ML-DD-RSH-CAM predicts that a Eu_Sr center in orthorhombic TaRhSr4O8 (No. 65) (remark: further charges may be stable) has an Ec − ε(0/+) of 2.31 eV.
ML-HSE06 gives a Br_Se center in trigonal Se (No. 152) (remark: further charges may be stable) an Ec − ε(0/+) of 0.97 eV.
ML-r2SCAN with HSE06 band edges predicts that a F_O center in triclinic ScAu3O6 (No. 2) (remark: further charges may be stable) has an Ec − ε(0/+) of 1.13 eV.
ML-r2SCAN with HSE06 band edges gives an In_Ti center in tetragonal NbTiFeO6 (No. 102) (remark: further charges may be stable) an Ec − ε(0/+) of 3.17 eV.
ML-r2SCAN with HSE06 band edges gives a H_i center in orthorhombic Mo3Sc2O12 (remark: further charges may be stable) an Ec − ε(0/+) of 1.03 eV.
ML-HSE06 gives a Zn_Sc center in cubic ScN (No. 225) (remark: further charges may be stable) an Ec − ε(0/+) of 1.16 eV.
ML-HSE06 predicts that a Cl_S center in orthorhombic Sc2SeS2 (No. 71) (remark: further charges may be stable) has an Ec − ε(0/+) of 0.01 eV.
ML-r2SCAN+rVV10 with HSE06 band edges predicts that a F_O center in orthorhombic CrO3 (No. 40) (remark: further charges may be stable) has an Ec − ε(0/+) of 1.87 eV.